Estimates, from a fitted model

For each compound: ML-estimated lattice constant a [Å]; ML-estimated highest phonon frequency [cm-1]; ML-estimated formation enthalpy [eV/atom]; ML-estimated melting temperature [kelvin]
SnCl₃ (R3̄, No. 148) = 8.0, 327, -1.1, 370
GeOs (P2₁3, No. 198) = 5.14, 309, -0.09, 1800
PbSe0.12S0.88 (Fm-3m) = 6.4, 90.2, -0.50, 1300
Al₀.₇₀₇Re₀.₃₀₃Co₀.₄₉₅Ni₀.₄₉₅ (Pm3̄m, No. 221) = 4.57, 371, -0.40, 1600
PCrBiO₆ (P4₂nm, No. 102) = 5.97, 1099, -2.1, 1300
HfAu5 (F-43m) = 7.0, 176, -0.33, 1500
SmCu2Pd2 (I4/mmm) = 4.26, 230, -0.50, 1400
Ti3La3Ni2B2 (I4/mmm) = 5.13, 527, -0.37, 1300
CsNa₂FeF₆ (Fm3̄m, No. 225) = 8.6, 553, -2.9, 1000
Ca₅Sn₃Cl (P6₃/mcm, No. 193) = 9.6, 243, -1.0, 1500
Rb₃Mn₂I₉ (P6₃/mmc, No. 194) = 8.3, 178, -1.2, 750
MgTm₂Sn₂ (P4/mbm, No. 127) = 7.7, 227, -0.66, 1700
MgIn₂SiAs₄ (I4̄2m, No. 121) = 5.87, 391, -0.35, 1200
Cd₀.₁₁Mg₀.₈₉O (Fm3̄m, No. 225) = 3.90, 595, -2.9, 2400
Tl₀.₂C₀.₀₀₄Ru₀.₀₉₆Te₀.₇ (Pm3̄m, No. 221) = 8.6, 248, -0.16, 810
TlCdInSe3 (F-43m) = 8.5, 219, -0.58, 930
Mg0.56Ni0.44Fe2O4 (Fd-3m) = 8.6, 696, -1.9, 1800
SmBe₂Bi₂ (P3̄m1, No. 164) = 4.24, 470, -0.30, 1400
In₀.₉Fe₀.₁Sb (F4̄3m, No. 216) = 8.7, 184, -0.12, 740
In₂CuCo (Fm3̄m, No. 225) = 6.5, 230, -0.03, 1000
SmFe₂Ge₁.₄C₀.₆ (I4/mmm, No. 139) = 3.98, 473, -0.50, 1700
HoZrBi (I4/mmm, No. 139) = 4.24, 175, -0.73, 2100
Y0.7Zr0.3 (P63/mmc) = 3.95, 159, -0.07, 1600
Rb₂GeCl₆ (Fm3̄m, No. 225) = 10.3, 342, -1.7, 740
Rb₃MoClO₄ (P4/nmm, No. 129) = 7.6, 905, -2.2, 1000
Y10Ge3Pt7 (P63/mcm) = 7.6, 201, -1.1, 1900
CeCo2PGe (I4/mmm) = 4.21, 377, -0.9, 1600
NiEr₂S₄ (Fd3̄m, No. 227) = 9.1, 355, -1.8, 1700
Ag2Mg2Ge2O7 (P-31m) = 6.9, 802, -1.9, 1300
HfMnBi (F4̄3m, No. 216) = 6.6, 212, -0.27, 1500
Sr₂Ti₀.₂₂Ru₀.₇₈O₄ (I4/mmm, No. 139) = 4.12, 718, -2.6, 1900
Pr₂Mn₁₆.₇₅Co₀.₂₅C₁.₇₇ (R3̄m, No. 166) = 8.4, 495, -0.13, 1400